formula  symmetry  theory  remark  highest optical phonon frequency at Γ [cm^-1]
ZnSiO3  P2_1  ML-DFT-r2SCAN  without LO-TO splitting  1095
MnRh2O8  C2/m  ML-r2SCAN+U+rVV10  without LO-TO splitting  801
AuNdCaS3  C2  ML-DFT-r2SCAN  without LO-TO splitting  307
AlNi3  Pm-3m  ML-DFT-r2SCAN  without LO-TO splitting  350
Cs2NaBe3As3  P-1  ML-r2SCAN+rVV10  without LO-TO splitting  659
NbCa2Na3O6  Fddd  ML-r2SCANh  without LO-TO splitting  665
BiAgTe2  I-42d  ML-r2SCAN+rVV10  without LO-TO splitting  140
NaCaMgAlO4  P-1  ML-DFT-r2SCAN  without LO-TO splitting  821
RaB2O4  R-3c  ML-DFT-r2SCAN  without LO-TO splitting  1488
Ni2O3F  Cmcm  ML-r2SCAN+U  without LO-TO splitting  801
Sc4CaO7  C2/c  ML-DFT-r2SCAN  without LO-TO splitting  731
Sn3HgGeTe2Se3  P3m1  ML-r2SCANh  without LO-TO splitting  192
NiLi6F8  Fm-3m  ML-r2SCAN+U+rVV10  without LO-TO splitting  528
BaGaSi4O3N5  Cmc21  ML-DFT-r2SCAN  without LO-TO splitting  1137
CoMgF5  C2/c  ML-r2SCAN+U  without LO-TO splitting  641
Bi2Tl3AsTe6  P-6m2  ML-HSEsol  without LO-TO splitting  152